Approximate values from a learned model for possibly hypothetical materials.

[ML-HSE06 hybrid DFT] wurtzite-stannite Cu2CdSiSe4, Ca replacing Cu (remark: further charges may be stable): (+/0) level relative to the valence band maximum = 1.56 eV
[ML-r2SCAN meta-GGA] LiYO2 (space group P-6m2, no. 187) (remark: without LO-TO splitting): top zone-centre optical mode = 625 cm-1
[ML-HSE06 with spin–orbit coupling] Ge0.875Sn0.125/Si0.34375Ge0.65625 on GaAs(001) (remark: this method failed a lab check): valence band offset ΔEv (positive if lower in Si0.34375Ge0.65625) = 0.51 eV
[ML-r2SCAN meta-GGA] HfGa2 on Si(100), with segregated Sc: interfacial energy σ = 0.69 J/m²
[ML-r2SCAN meta-GGA] Sc2InFePt3Rh (space group Amm2): incompressibility = 166 GPa
[ML-r2SCAN with HSE06 band edges] ReSi on CdZnTe2(110) (remark: this method failed a lab check): Schottky barrier to the conduction band = 0.63 eV
[ML-r2SCAN meta-GGA] TlZn(SO3)F (space group P-6c2, no. 188), at a temperature of 300 K: lattice thermal conductivity κl in the absence of isotopic disorder = 0.70 W/(m K)
[ML-r2SCAN meta-GGA] KScO2(10-14) surface (space group R-3m, no. 166), from the bulk band edges: valence band maximum below the vacuum level = 4.24 eV